Properties predicted by machine learning for real and hypothetical materials (not first-principles results)

triclinic tristrontium uranate [No. 1]; ML-DFT-r2SCAN; hole mass 5 m_e